Estimates for ideal, clean interfaces

Q: What does ML-predicted r2SCAN+rVV10 give for the Zn(0001)/YB₂(10−11) interface (remark: this method has passed no lab check, and failed one on pairs that react)?
A: The work of interfacial separation per unit area is 2.06 J m⁻².

Q: What does ML-predicted r2SCAN+rVV10 give for a film of Pm-3n V₃Ge(110) on Pm-3m HfIr₃(100)?
A: The interface separation energy is 6.48 J m⁻².

Task: estimate the ML-predicted r2SCAN+rVV10 result for a film of I-42d AgGaTe₂(110) on R3m RbIO₃(11-20).
Answer: interface separation energy 0.52 J m⁻²

Q: What does ML-predicted r2SCAN+rVV10 give for the Cu(111)/LaOCl(001) interface (remark: this method failed a lab check: a work of adhesion's change between two substrates)?
A: The work of interfacial separation per unit area is 0.5 J m⁻².

Task: estimate the ML-predicted r2SCAN+rVV10 result for a film of Fm-3m TiN(100) on P6₃/mmc MnTe(0001) (remark: this method failed a lab check: work of separation).
Answer: interface separation energy 0.68 J m⁻²

Q: What does ML-predicted r2SCAN+rVV10 give for a film of I4/mmm In(110) on P-6m2 NbN(10-10)?
A: The interface separation energy is 1.17 J m⁻².

Task: estimate the ML-predicted r2SCAN+rVV10 result for a film of Pnnm FeAs₂(010) on I-42d CuBSe₂(101).
Answer: interface separation energy 0.72 J m⁻²

Task: estimate the ML-predicted r2SCAN+rVV10 result for a film of I4₁/amd Sn(101) on F-43m ZnTe(110) (remark: this method failed a lab check: work of separation).
Answer: interface separation energy 0.45 J m⁻²

Q: What does ML-predicted r2SCAN+rVV10 give for a film of Fm-3m CsF(100) on Cmcm Sr₂Ta₂O₇(010)?
A: The interface separation energy is 0.48 J m⁻².

Q: What does ML-predicted r2SCAN+rVV10 give for the Ru(0001)/SrVO₃(110) interface (remark: this method has passed no lab check, and failed one on pairs that react)?
A: The work of interfacial separation per unit area is 1.57 J m⁻².

Q: What does ML-predicted r2SCAN+rVV10 give for Im-3m Ra(110) on I-42m V3S(110)?
A: The interface separation energy is 1.34 J m⁻².

Task: estimate the ML-predicted r2SCAN+rVV10 result for Pnma GeSe(100) on Fm-3m K2PtCl6(111).
Answer: interface separation energy 0.27 J m⁻²

Q: What does ML-predicted r2SCAN+rVV10 give for a film of C2/c GdNbO₄(110) on R-3m B₆As(01-12)?
A: The interface separation energy is 1.84 J m⁻².

Q: What does ML-predicted r2SCAN+rVV10 give for a film of P4/mmm FePt(101) on P6₃mc MoN(10-10)?
A: The interface separation energy is 2.9 J m⁻².

Task: estimate the ML-predicted r2SCAN+rVV10 result for P4/mmm TiAlN2(001) [rock salt (100)] on I4/mmm Y2BiO2(001).
Answer: interface separation energy 1.68 J m⁻²

Q: What does ML-predicted r2SCAN+rVV10 give for a film of I4/mcm CoSn₂(110) on R-3c Ni₃C(10-14)?
A: The interface separation energy is 3.38 J m⁻².

Q: What does ML-predicted r2SCAN+rVV10 give for Pm-3n V3Si(100) on Pm-3m BaSnO3(100) (remark: this method failed a lab check: work of separation)?
A: The interface separation energy is 2.82 J m⁻².

Q: What does ML-predicted r2SCAN+rVV10 give for Fd-3m LuIr2(111) on P-3m1 BaMg2As2(0001) (remark: this method failed a lab check: work of separation)?
A: The interface separation energy is 1.96 J m⁻².

Q: What does ML-predicted r2SCAN+rVV10 give for a film of P6₃/mmc Zr(10-11) on Fdd2 Ba₃P₄(110) (remark: this method failed a lab check: work of separation)?
A: The interface separation energy is 2.06 J m⁻².

Task: estimate the ML-predicted r2SCAN+rVV10 result for a film of Fd-3m ScNi₂(110) on R-3m PtTe(0001).
Answer: interface separation energy 2.38 J m⁻²

Q: What does ML-predicted r2SCAN+rVV10 give for a film of P4₂/mnm TaO₂(100) on I4/mmm TiH₂(112)?
A: The interface separation energy is 1.37 J m⁻².

Q: What does ML-predicted r2SCAN+rVV10 give for a film of P6₃/mmc Os(0001) on Fm-3m PbF₂(111) (remark: this method failed a lab check: work of separation)?
A: The interface separation energy is 0.93 J m⁻².

Task: estimate the ML-predicted r2SCAN+rVV10 result for a film of F-43m ErNiSb(110) on Imma Zn₂SnO₄(100) [spinel (110)].
Answer: interface separation energy 2.43 J m⁻²

Q: What does ML-predicted r2SCAN+rVV10 give for Pm-3m MgAu(111) on P4mm BaTiO3(110) (remark: this method failed a lab check: work of separation)?
A: The interface separation energy is 1.32 J m⁻².

Task: estimate the ML-predicted r2SCAN+rVV10 result for Pm-3m HoHg(100) on Fm-3m ZrO2(111) (remark: this method failed a lab check: work of separation).
Answer: interface separation energy 1.99 J m⁻²

Q: What does ML-predicted r2SCAN+rVV10 give for a film of P4/mmm CoPt(101) on Pnnm NiSb₂(010)?
A: The interface separation energy is 2.01 J m⁻².

Task: estimate the ML-predicted r2SCAN+rVV10 result for I4/mcm W2B(211) on R3m NiS(11-20).
Answer: interface separation energy 3.26 J m⁻²

Q: What does ML-predicted r2SCAN+rVV10 give for a film of Cmc2₁ Sr₂Nb₂O₇(010) on Cmc2₁ BaMgF₄(010)?
A: The interface separation energy is 1.07 J m⁻².

Q: What does ML-predicted r2SCAN+rVV10 give for a film of Fd-3m MgCu₂(110) on Pnma Co₂Si(100)?
A: The interface separation energy is 3.92 J m⁻².

Task: estimate the ML-predicted r2SCAN+rVV10 result for I4/mmm Gd2BiO2(101) on P42/mnm TiO2(100) (remark: this method failed a lab check: work of separation).
Answer: interface separation energy 1.65 J m⁻²

Q: What does ML-predicted r2SCAN+rVV10 give for a film of Pm-3m PrHg(111) on Pm-3m TiIr₃(111)?
A: The interface separation energy is 3.28 J m⁻².

Q: What does ML-predicted r2SCAN+rVV10 give for I4/mmm MoSi2(101) on P63/mmc PtSn(10-10)?
A: The interface separation energy is 2.32 J m⁻².